Machine-learning estimates, not calculations

formula, symmetry, case, method, remark, result
4H-SiC, P63mc, complex of Cl substituting for C and a K atom at an interstitial site, ML-estimated HSE06, -, fixed-charge binding energy (q = 0) 1.13 eV
diamond-cubic Ge, Fd-3m, nearest-neighbour pair of substitutional Bi on the Ge site and Co at an interstitial site, ML-HSE06, shallow levels aren't counted, charge transition level (+2/0) below the conduction band minimum 0.12 eV
ZnTe, -, "Sn_Zn bound to a nearest-neighbour Zn vacancy, q = 0, zinc-blende", surrogate r2SCAN, -, migration barrier 1.56 eV
wurtzite GaN, -, P on N's site next to interstitial Ni, estimated HSE06, -, binding energy (positive if they attract) (P_N(0) + Ni_i(0) → P_N–Ni_i(0)) 0.26 eV
InGaAs2, P-4m2, "migration of interstitial Cr, ordered zinc-blende, charge +2", surrogate HSE06, -, migration enthalpy 0.64 eV
zinc-blende GaP, -, complex of an arsenic atom occupying a gallium site and a missing phosphorus atom, ML-estimated HSE06, shallow levels aren't counted, ε(-2/-3) referenced to the valence band edge 2.23 eV
alpha-quartz SiO2, -, complex of one Fe atom in an interstitial position and the Ge-on-Si substitution at nearest-neighbour separation, ML-HSE06, -, pair binding energy for a Fermi level at mid-gap 0.13 eV
hexagonal La2O3, -, Ga_O-La_i complex, ML-estimated HSE06, -, "binding energy, neutral complex from neutral partners 3.82 eV"